Properties predicted by machine learning for materials that may not exist.

Cd (0001)/trigonal GeO2 (10-10) stack
functional: ML-r2SCAN+rVV10
interface dipole potential step ΔV: -2.50 eV

orthorhombic La2SN [Cmcm, orthorhombic]
functional: ML-r²SCAN
interband ε2 at 0.5 eV: 16.9

tetragonal RbGaS2 [P-4m2, tetragonal]
functional: ML-r2SCAN+rVV10 and r2SCAN
IR intensity of the most intense mode: 599 km/mol

triclinic Nb3Te5 [P1, triclinic]
functional: ML-r2SCAN+rVV10
bulk modulus −V(∂P/∂V): 55 GPa

rhombohedral CuAlF6 [R-3, rhombohedral]
functional: ML-r²SCAN
predicted derivative of the smallest direct gap with respect to ln V: -1.49 eV

monoclinic La4Y2O9 [P21/c, monoclinic]
functional: ML-r²SCAN
zero-point vibrational energy: 50.1 meV per atom

tetragonal YMn3Al9In2 [I4mm, tetragonal]
functional: ML-r²SCAN
crystallographic density Dx: 4.72 g/cm3

MgHgGe2P4 [I-4]
functional: ML-r²SCAN
h⁺ polaron eff. mass: 0.330 m0